Estimates, from a fitted model

For each compound: ML-estimated Debye temperature [K]; ML-estimated coefficient of thermal conductivity [W/(m K)]; ML-estimated enthalpy of formation [eV per atom]; ML-estimated highest optical phonon frequency [cm-1]
SrFe0.7Ni0.3O3, 469 3.54 -2.19 610
YCoSi3, 488 20.9 -0.65 430
TaSe₁.₆₉S₀.₃₁ (P6₃/mmc, No. 194), 200 4.81 -0.96 340
Ir₂La₄O, 168 0.89 -1.34 330
Mg2Se3, 288 1.91 -1.12 300
GdInIr, 209 11.1 -0.69 200
DyEu2Cu, 145 6.9 -0.14 130
ClCrS, 296 6.5 -1.16 390
ClH₇O₁₀S, 302 1.23 -0.84 3400
AlPt₂Sm₂, 228 13.3 -1.12 260
TaW2Ge2, 355 8.9 -0.16 300
As₂BeSi, 457 63 -0.29 550
B₂GeHfNi₂, 428 15.6 -0.60 660
PtSc₃, 227 2.81 -0.78 260
CuIr₂Te₃.₉S₀.₁ (P3̄m1, No. 164), 158 4.58 -0.27 240
Ba₃P₄Pt₄, 230 7.6 -1.05 380
Nd₃Ni₁.₃₄Sb₀.₂₈Sn₆.₇₂, 239 10.9 -0.70 210
AgLuNi₄, 323 31.4 -0.29 310
AgIr₃Nd (I4/mmm, No. 139), 233 13.2 -0.31 240
MgNNi₃, 342 15.9 -0.30 570
Fe₈Se₁₅Sr₆, 209 1.34 -1.16 250
NbNiTe₅, 183 18.4 -0.35 260
PdRu₂Si₂, 385 18.8 -0.55 440
Ag3PtSi3, 268 19.8 -0.12 390
Cu₄LiLu, 261 51 -0.20 330
thallium(III) chloride, 123 0.77 -0.82 330
InMo₄S₈, 332 4.78 -0.89 470
CaIr4As12, 317 3.89 -0.51 300
Hf2TaAs2, 300 7.5 -0.96 260
Sr8Al5.65Si40.35, 447 9.8 -0.22 450
CaFe₂Se₃, 218 2.19 -0.94 290
CePbPd₂, 165 8.8 -0.74 160